# Approximate values from a learned model for real and hypothetical materials (not calculations)

According to ML-r2SCAN+rVV10, amorphous Co74Si18O8 (2.307 g/cm3) (remark: a learned potential made the glass) has a mean bond length of 2.273 Å.